formula & method & remark & valence band step from In0.4375Al0.5625As to GaSb [eV] \\
\hline
GaSb/In0.4375Al0.5625As on AlAs0.75Sb0.25(001) & ML-HSE06 with spin–orbit coupling & this method failed a lab check & 1.3 \\